crystal, space group, case, method, remark, result
InP/Hg0.5625Zn0.25Mg0.1875S on GaAs(001), -, -, ML-HSE06 + SOC, this method failed a lab check, valence band offset of InP with respect to Hg0.5625Zn0.25Mg0.1875S 0.72 eV
Ba3Ca4Ho2S10, P21, -, ML-r²SCAN+rVV10, -, "isotopically pure average lattice thermal conductivity at room temperature (r2SCAN, BTE) 2.41 W/mK"
Mg0.25Zn0.75O/In0.375Al0.5625Ga0.0625N on ZnO(10−10), -, -, ML-HSE06 + SOC, this method failed a lab check, conduction band offset of In0.375Al0.5625Ga0.0625N with respect to Mg0.25Zn0.75O -0.37 eV
cubic tungsten, "Pm-3n, no. 223", isolated Cu impurity, ML-r2SCAN, -, E_sol relative to the pure solute element 1.23 eV
rhombohedral ZnHo3Mn4O12, "R3, no. 146", -, ML-r²SCAN+U, -, heat of formation -2.74 eV per atom
a-Si0.91O0.09 (mass density 2.423 g cm⁻³), -, -, ML-r²SCAN+rVV10, a learned potential made the glass, Young modulus 118 GPa
monoclinic La2Cu2Ni2Ag, "C2/m, no. 12", -, ML-r2SCAN, -, shear modulus 22.0 GPa
GaAs/AlxGa1−xAs (x = 0.8125) interface (substrate: Al0.8125Ga0.1875As(110)), -, -, ML-HSE06 + SOC, this method failed a lab check, valence band offset of GaAs with respect to Al0.8125Ga0.1875As 0.48 eV
amorphous Si61La24Ge15 oxynitride with 48% N, -, -, ML-r²SCAN+rVV10, a learned potential made the glass, Young modulus 115 GPa
orthorhombic RbHfSc2S4, "Cmcm, no. 63", -, ML-HSE06, -, estimated VBM–CBM gap 0.00 eV
Al2GeO5, Pnma, Hf on Al's site, ML-DD-RSH-CAM, further charges may be stable, (0/−) acceptor level above the valence band 7.09 eV
tetragonal ScTi6Mn8AlH2, "P4/mmm, no. 123", (111) surface plane, ML-r2SCAN, -, surface energy γ 1.74 J m-2
tetragonal CoGeTeO6, "P-421m, no. 113", "(201) surface plane, from the bulk band edges", ML-HSE06, -, E_vac − E_VBM 7.80 eV
orthorhombic GdHf3MnAl2NiRu2, "Amm2, no. 38", -, ML-r2SCAN, -, ħω_p 2.33 eV
orthorhombic Hf6Sc5Zn14, "Cmmm, no. 65", -, ML-r2SCAN, -, heat of formation -0.28 eV per atom
TiB on Si (001), -, -, ML-r2SCAN, -, specific interface energy γ_i 1.31 J m-2